Machine-learning estimates, not calculations

## film of Pm-3m TiTc(110) on I4/mcm CuAl2(211)
estimated r2SCAN+rVV10 results
work of separation: 3.95 J/m²

## film of P63/mmc Zr2InN(0001) on P-3m1 PtTe2(0001)
estimated r2SCAN+rVV10 results
work of separation: 2.39 J/m²

## film of Im-3 CoSb3(110) on I-42d AgInTe2(110)
estimated r2SCAN+rVV10 results
work of separation: 0.95 J/m²

## film of P63/mmc Os(10-11) on P4/mmm NbRu(101)
estimated r2SCAN+rVV10 results
work of separation: 6.47 J/m²

## film of P63/mmc Ti(10-10) on R-3m Sb2Te2Se(0001)
estimated r2SCAN+rVV10 results
remark: this method failed a lab check: work of separation
work of separation: 2.73 J/m²

## film of P21/c As2Se3(010) on R-3m RbErS2(10-14)
estimated r2SCAN+rVV10 results
work of separation: 0.34 J/m²

## film of P4/mmm FePd(001) on Pm-3n V3Sn(110)
estimated r2SCAN+rVV10 results
work of separation: 5.92 J/m²

## film of R-3m Ti5Al2C3(0001) on R-3m TlBiTe2(0001)
estimated r2SCAN+rVV10 results
remark: this method failed a lab check: work of separation
work of separation: 2.3 J/m²

## P-3m1 Ta2C(10-10) on Immm RbO(011)
estimated r2SCAN+rVV10 results
remark: this method failed a lab check: work of separation
work of separation: 2.37 J/m²

## film of Fd-3m HfW2(100) on Fm-3m SrO(100)
estimated r2SCAN+rVV10 results
remark: this method failed a lab check: work of separation
work of separation: 1.91 J/m²

## film of I-42d ZnGeAs2(101) on Pnnm OsAs2(010)
estimated r2SCAN+rVV10 results
work of separation: 0.95 J/m²

## film of Pm-3m SrMg(111) on Fm-3m CaF2(111)
estimated r2SCAN+rVV10 results
remark: this method failed a lab check: work of separation
work of separation: 0.58 J/m²